Estimates for ideal, clean interfaces

Al₃Sc(111) on a GeO₂(101) (rutile type) substrate / ML-r2SCAN+rVV10 (remark: this method failed a lab check: a work of adhesion's change between two substrates) / work of separation: 3.1 J/m²